Task: estimate the ML-r2SCAN+rVV10 result for Cs3InS3 (space group P2_1/c, No. 14).
Answer: effective mass of holes 10.1 m_0

Q: What does ML-DFT-r2SCAN give for Cs2B12H12 (space group Fm-3)?
A: The effective mass of holes is 14.2 m_0.

Task: estimate the ML-r2SCAN+U result for SrCrO(PO4) (space group C2/c, No. 15).
Answer: effective mass of holes 3.8 m_0

Q: What does ML-r2SCAN+rVV10 give for C7H5Br2NO (space group P212121)?
A: The effective mass of holes is 6.4 m_0.

Q: What does ML-r2SCAN+rVV10 give for CsIn4As3Se2 (space group P42/mmc)?
A: The effective mass of holes is 0.60 m_0.

Task: estimate the ML-r2SCAN+rVV10 result for ThNBr (space group P4/nmm, No. 129).
Answer: effective mass of holes 1.23 m_0

Q: What does ML-DFT-r2SCAN give for RbTa(AsO4)2 (space group C2/m)?
A: The effective mass of holes is 5.1 m_0.

Q: What does ML-DFT-r2SCAN give for α-VO(HPO4)·2H2O?
A: The effective mass of holes is 16.2 m_0.

Task: estimate the ML-DFT-r2SCAN result for TbPr7Te4O8 (space group R-3).
Answer: effective mass of holes 0.78 m_0

Task: estimate the ML-r2SCAN+rVV10 result for Ca3In2Sb4 (space group C2/c, No. 15).
Answer: effective mass of holes 0.216 m_0

Task: estimate the ML-r2SCAN+rVV10 result for Re(HF2)F4 (space group P-1, No. 2).
Answer: effective mass of holes 18.4 m_0

Task: estimate the ML-DFT-r2SCAN result for SnTiO3 (space group R-3c, No. 167).
Answer: effective mass of holes 0.65 m_0

Task: estimate the ML-r2SCAN+rVV10 result for PTeAt (space group P3m1, No. 156).
Answer: effective mass of holes 0.44 m_0

Task: estimate the ML-DFT-r2SCAN result for ZnPdO2 (space group P-1, No. 2).
Answer: effective mass of holes 1.41 m_0

Task: estimate the ML-r2SCAN+rVV10 result for K2Sr3MgI3Br7 (space group Cmmm, No. 65).
Answer: effective mass of holes 2.88 m_0

Q: What does ML-DFT-r2SCAN give for Ca7PSi2N9 (space group P2_1/m, No. 11)?
A: The effective mass of holes is 1.52 m_0.